LiLa$_{2}$Ga [No. 225] by ML-DFT-r2SCAN → plasma frequency ω$_{p}$ 2.7 eV
P$\bar{6}$m2 MoP (10$\bar{1}$0) on an I4/mcm W$_{2}$B (001) substrate by ML-r²SCAN+rVV10 (remark: this method failed a lab check) → work of separation 5.3 J/m²
monolayer WSe$_{2}$/Cu (111) interface by ML-r²SCAN+rVV10 with HSE06 band edges (remark: this method failed a lab check) → Schottky barrier to the conduction band 0.6 eV
Ca$_{2}$InCo$_{21}$Cu$_{15}$Pt$_{7}$ [No. 1] by ML-DFT-r2SCAN → E$_{form}$ -0.1 eV/atom
monolayer PbI$_{2}$/ZrSiSe interface by ML-r²SCAN+rVV10 with HSE06 band edges (remark: this method failed a lab check) → Schottky barrier to the conduction band 0.7 eV
YSn$_{2}$Au (021) surface [No. 63] by ML-DFT-r2SCAN → specific surface energy 0.7 J/m²
AsTeS [No. 156] by ML-r²SCAN+rVV10 → bulk modulus 36 GPa
La4Si2AsTe [P2/m] by ML-r²SCAN+rVV10 → plasma frequency ω$_{p}$ 2.3 eV
DyRe$_{5}$Al$_{3}$ [No. 12] by ML-DFT-r2SCAN → plasma frequency ω$_{p}$ 2.9 eV
SrZrTeO$_{6}$ [No. 163], at 300 K by ML-DFT-r2SCAN → κ$_{lat}$ without phonon-isotope scattering 5 W m⁻¹ K⁻¹
melt-quenched amorphous Zn$_{19.8}$Ti$_{15.5}$W$_{3.5}$O$_{61.2}$ by ML-r²SCAN+rVV10 (remark: a learned potential made the glass) → E-modulus 95 GPa
TiBN$_{2}$ (110) surface [No. 5] by ML-DFT-r2SCAN → specific surface energy 1.4 J/m²
K$_{2}$MgBr$_{4}$ [No. 139] by ML-r²SCAN and r²SCAN+rVV10 → ε$_{s}$ 8
c-BN, O-for-N substitution by ML-DD-RSH-CAM (remark: further charges may be stable) → acceptor ionization energy (0/−) 6.6 eV
Ca3TiO5 [P4/nmm] by ML-DFT-HSE06 → estimated E$_{g}$ 4.4 eV
monolayer WSe$_{2}$/TiN (100) interface by ML-r²SCAN+rVV10 → ideal work of separation (unrelaxed) 0.6 J/m²
I4$_{1}$/a CaMoO$_{4}$ (001) on a Fm$\bar{3}$m BaO (100) substrate, fit 2 by ML-r²SCAN+rVV10 (remark: this method failed a lab check) → work of separation 0.6 J/m²
Sc2O2Se [P-3m1] by ML-DFT-r2SCAN (remark: without LO-TO splitting) → highest Γ-point phonon frequency 520 cm⁻¹
Na$_{0.5}$Ag$_{0.5}$NbO$_{3}$/KTa$_{0.5}$Nb$_{0.5}$O$_{3}$ heterojunction, strained to KNbO$_{3}$ (001) by an ML model of a dielectric-dependent hybrid with spin–orbit coupling (remark: this method failed a lab check) → VBO (Na$_{0.5}$Ag$_{0.5}$NbO$_{3}$ relative to KTa$_{0.5}$Nb$_{0.5}$O$_{3}$) 0.6 eV
GaN covered by a-Si$_{0.9}$Dy$_{0.1}$O$_{1.95}$ by ML-r²SCAN with hybrid band edges (remark: a learned potential made the glass; this method failed a lab check; 4f levels left out) → conduction-band offset ΔE$_{c}$ (Si$_{0.9}$Dy$_{0.1}$O$_{1.95}$ relative to GaN) 3.8 eV
Si0.65625Ge0.34375/Ge0.96875Sn0.03125 on Ge(110) by ML-HSE06 with spin–orbit coupling (remark: this method failed a lab check) → VBO (Si$_{0.65625}$Ge$_{0.34375}$ relative to Ge$_{0.96875}$Sn$_{0.03125}$) -0.5 eV
Si$_{0.28125}$Ge$_{0.71875}$/Si$_{0.78125}$Ge$_{0.21875}$ heterojunction, strained to Ge (110) by ML-HSE06 with spin–orbit coupling (remark: this method failed a lab check) → CBO (Si$_{0.78125}$Ge$_{0.21875}$ relative to Si$_{0.28125}$Ge$_{0.71875}$) -0.3 eV
CuScS$_{2}$ [No. 129] by ML-DFT-r2SCAN → E$_{form}$ -1.4 eV/atom
Hf2C6S4NO2 [I-43m] by ML-DFT-r2SCAN → hole effective mass 6 m_e